Properties predicted by machine learning for known or invented materials (not calculations):

When BaCu<sub>3</sub>Zn<sub>9</sub> [C2/m] is calculated with ML-r2SCAN meta-GGA, the g(E<sub>F</sub>) is 0.384 per eV per atom.

We ran ML-r2SCAN meta-GGA on AgCrHfS4 [I212121] (at 300 K) and found that its lattice thermal diffusivity is 1.30 mm²/s.

When Sr<sub>2</sub>Sc<sub>4</sub>Ti<sub>3</sub>Ga [P1] is calculated with ML-r2SCAN meta-GGA, the interband part of Im ε(ω) at a photon energy of 1.25 eV is 27.5.

We ran ML-r2SCAN+rVV10 with HSE06 band edges on the calcium fluoride (111)/strontium nitride bromide (10-14) interface and found that its conduction band offset (CaF<sub>2</sub> relative to Sr<sub>2</sub>NBr) is 0.68 eV.

We ran ML-r2SCAN+U shifted to the HSE06 gap on NpGaCrO<sub>4</sub> [P4<sub>1</sub>22] and found that its direct optical absorption onset E<sub>onset</sub> at 1 μm⁻¹ is 2.62 eV.

When MgCoGaO4 [Imma] is calculated with ML-r2SCAN meta-GGA, the zero-point energy correction is 80 meV per atom.

When Ca<sub>2</sub>Pd<sub>3</sub>GaGe<sub>4</sub> [P-4m2] is calculated with ML-r2SCAN meta-GGA, the smallest principal plasma frequency is 3.84 eV.

We ran ML-r2SCAN meta-GGA on Ca<sub>2</sub>Mg<sub>3</sub>Mo [P6<sub>3</sub>/mmc] and found that its smallest principal plasma frequency is 2.58 eV.

We ran ML-r2SCAN meta-GGA on Sc<sub>2</sub>InSb [I-4m2] and found that its mass per unit volume is 5.83 g cm⁻³.

We ran ML-r2SCAN+rVV10 on the strontium metaniobate (010)/AgScO<sub>2</sub>(0001) interface and found that its shortest nearest-neighbour distance across the interface is 2.07 Å.

When non-crystalline Ge<sub>15</sub>Sb<sub>9</sub>Te<sub>55</sub>Se<sub>21</sub> is calculated with ML-r2SCAN+rVV10 (remark: a learned potential made the glass), the mean coordination number is 2.5.

When Ru<sub>3</sub>Be<sub>17</sub> [Im-3] is calculated with ML-r2SCAN meta-GGA, the reflectance at 650 nm is 48.5 %.